Estimated by a model fitted to DFT

Within ML-predicted HSE06, Fe on Sr's site next to Mg on Ti's site in antiferrodistortive SrTiO3 is found to have a binding energy (positive if they attract) (Fe_Sr(+1) + Mg_Ti(-2) → Fe_Sr–Mg_Ti(-1)) of 0.22 eV.
Within ML-HSE06, a nearest-neighbor pair of a N interstitial and a Li_Be substitution in bromellite (BeO) is found to have a binding energy of the complex formed via Li_Be(-1) + N_i(-3) → Li_Be–N_i(-4) of -1.17 eV.
Substitutional Be on the Ga site immediately neighbouring the Te-on-P substitution in zinc-blende GaP was studied in estimated HSE06, where its binding energy evaluated at mid-gap equals 0.7 eV.
S on the O site paired with a V_In vacancy in bixbyite In2O3 was studied in ML-predicted HSE06, where its complex binding energy, S_O(+4) + v_In(+1) → S_O–v_In(+5) equals 6.71 eV.
Within ML-predicted HSE06, a complex of Re at a site normally held by La and the Ba-on-La substitution at nearest-neighbour separation in hexagonal La2O3 is found to have a pair binding energy for a Fermi level at mid-gap of 0.47 eV.
Within ML-estimated HSE06, Hf on Ti's site next to interstitial H in anatase TiO2 [I41/amd] is found to have a neutral binding energy of -0.09 eV.
A complex of Ag on the Si site and substitutional Au on the Si sublattice in diamond cubic Si [Fd-3m] was studied in estimated HSE06, where its binding energy associated with Ag_Si(0) + Au_Si(+1) → Ag_Si–Au_Si(+1) equals 1.63 eV.
Within estimated HSE06, Fe substituting for Al next to a Sc atom occupying an Al site in θ-Al2O3 is found to have a binding energy (positive if they attract) (Fe_Al(-1) + Sc_Al(0) → Fe_Al–Sc_Al(-1)) of 0.16 eV.